Estimates, from a fitted model

Columns: ML-estimated band gap [electron-volts]; ML-estimated maximum zone-centre phonon frequency [cm⁻¹]; ML-estimated incompressibility [GPa]; ML-estimated enthalpy of formation ΔH_f [eV/atom]
KBaSbS4, 2.69 395 20 -1.22
Nd3Ge2H0.06S8I0.94, 2.50 525 49 -1.51
ZnTe0.95S0.05, 2.21 245 52 -0.62
Br6Pb4Se0.95S0.05 (Imm2), 2.62 167 23 -0.86
NaSnI2Br, 2.10 155 15 -0.97
GdAgTe3O8 (R-3), 3.36 753 55 -1.59
Cs0.75Rb0.25Cl, 7.96 125 18 -2.29
Mg0.03Ni0.97F2, 6.13 529 120 -2.31